β-Al0.25In0.5Ga1.25O3/β-Ga2O3 on β-Ga2O3(001); an ML model of a dielectric-dependent hybrid with spin–orbit coupling (remark: this method failed a lab check); hole barrier from the first layer into the second 0.18 eV
interface of LaGaO$_{3}$ with KNb$_{0.5}$Sb$_{0.5}$O$_{3}$ (substrate: LSAT(001)); an ML model of a dielectric-dependent hybrid with spin–orbit coupling (remark: this method failed a lab check); hole barrier from the first layer into the second 0.36 eV
LaAl0.25Sc0.75O3/BaZrO3 on BaSnO3(001); an ML model of a dielectric-dependent hybrid with spin–orbit coupling (remark: this method failed a lab check); hole barrier from the first layer into the second 0.39 eV
interface of PbZrO$_{3}$ with PbHfO$_{3}$ (substrate: LaScO$_{3}$(001)); an ML model of a dielectric-dependent hybrid with spin–orbit coupling (remark: this method failed a lab check); hole barrier from the first layer into the second 0.04 eV
interface of β-(Sc$_{0.25}$Y$_{0.75}$)$_{2}$O$_{3}$ with β-Al$_{0.75}$In$_{0.5}$Ga$_{0.75}$O$_{3}$ (substrate: β-Al$_{0.5}$In$_{0.5}$GaO$_{3}$($\bar{2}$01)); an ML model of a dielectric-dependent hybrid with spin–orbit coupling (remark: this method failed a lab check); hole barrier from the first layer into the second -0.17 eV
interface of K$_{0.5}$Ag$_{0.5}$NbO$_{3}$ with PbTiO$_{3}$ (substrate: NdScO$_{3}$(001)); an ML model of a dielectric-dependent hybrid with spin–orbit coupling (remark: this method failed a lab check); hole barrier from the first layer into the second -0.70 eV
interface of BaSn$_{0.5}$Ge$_{0.5}$O$_{3}$ with LaAl$_{0.5}$Sc$_{0.5}$O$_{3}$ (substrate: BaZr$_{0.75}$Ti$_{0.25}$O$_{3}$(001)); an ML model of a dielectric-dependent hybrid with spin–orbit coupling (remark: this method failed a lab check); hole barrier from the first layer into the second -0.09 eV
interface of SrZrO$_{3}$ with KTaO$_{3}$ (substrate: Ba$_{0.5}$Pb$_{0.5}$Zr$_{0.25}$Sn$_{0.75}$O$_{3}$(001)); an ML model of a dielectric-dependent hybrid with spin–orbit coupling (remark: this method failed a lab check); hole barrier from the first layer into the second -0.54 eV
interface of K$_{0.5}$Ag$_{0.5}$Ta$_{0.75}$Nb$_{0.25}$O$_{3}$ with YLuO$_{3}$ (substrate: KTaO$_{3}$(001)); an ML model of a dielectric-dependent hybrid with spin–orbit coupling (remark: this method failed a lab check); hole barrier from the first layer into the second -0.10 eV
NaTaO3/NaTa0.5Sb0.5O3 on KNbO3(001); an ML model of a dielectric-dependent hybrid with spin–orbit coupling (remark: this method failed a lab check); hole barrier from the first layer into the second 0.32 eV
KTa0.5Nb0.5O3/NaTa0.5Sb0.5O3 on LaInO3(001); an ML model of a dielectric-dependent hybrid with spin–orbit coupling (remark: this method failed a lab check); hole barrier from the first layer into the second 0.44 eV
interface of YInO$_{3}$ with AgNbO$_{3}$ (substrate: KNbO$_{3}$(001)); an ML model of a dielectric-dependent hybrid with spin–orbit coupling (remark: this method failed a lab check); hole barrier from the first layer into the second -0.71 eV
interface of β-Ga$_{2}$O$_{3}$ with β-(Al$_{0.625}$Ga$_{0.375}$)$_{2}$O$_{3}$ (substrate: β-Al$_{1.5}$In$_{0.25}$Ga$_{0.25}$O$_{3}$(010)); an ML model of a dielectric-dependent hybrid with spin–orbit coupling (remark: this method failed a lab check); hole barrier from the first layer into the second 0.08 eV
interface of NaTaO$_{3}$ with CaSnO$_{3}$ (substrate: NaSbO$_{3}$(001)); an ML model of a dielectric-dependent hybrid with spin–orbit coupling (remark: this method failed a lab check); hole barrier from the first layer into the second 0.37 eV
BaSnO3/PbZr0.75Sn0.25O3 on LaYO3(001); an ML model of a dielectric-dependent hybrid with spin–orbit coupling (remark: this method failed a lab check); hole barrier from the first layer into the second -0.88 eV
interface of LaAl$_{0.25}$In$_{0.75}$O$_{3}$ with Ba$_{0.5}$Pb$_{0.5}$TiO$_{3}$ (substrate: NaTa$_{0.75}$Nb$_{0.25}$O$_{3}$(001)); an ML model of a dielectric-dependent hybrid with spin–orbit coupling (remark: this method failed a lab check); hole barrier from the first layer into the second -0.76 eV